Estimates for ideal, clean interfaces

{"compound": "HfSi2 (010)/c-BN (110) interface", "method": "ML-estimated r2SCAN+rVV10", "remark": "this method failed a lab check: work of separation", "ideal work of separation [J m-2]": 2.2}
{"compound": "Ca4Al6O13 (100)/PbCl2 (100) interface", "method": "ML-estimated r2SCAN+rVV10", "ideal work of separation [J m-2]": 0.71}
{"compound": "NbGe2 (10-10)/β-W (100) interface", "method": "ML-estimated r2SCAN+rVV10", "ideal work of separation [J m-2]": 4.81}
{"compound": "HoS (100)/tetragonal YSi2 (001) interface", "method": "ML-estimated r2SCAN+rVV10", "ideal work of separation [J m-2]": 1.5}
{"compound": "P63/mmc Ru(0001) on P42/nmc HgI2(001)", "method": "ML-estimated r2SCAN+rVV10", "remark": "this method failed a lab check: work of separation", "ideal work of separation [J m-2]": 1.43}
{"compound": "TaB2 (0001)/HfN (100) interface", "method": "ML-estimated r2SCAN+rVV10", "ideal work of separation [J m-2]": 3.32}
{"compound": "SrF2 (110)/InGaAs2 (100) [zincblende (110)] interface", "method": "ML-estimated r2SCAN+rVV10", "ideal work of separation [J m-2]": 0.69}
{"compound": "R32 Ni3S2(10-11) on P63/mmc RhTe(10-11)", "method": "ML-estimated r2SCAN+rVV10", "ideal work of separation [J m-2]": 1.49}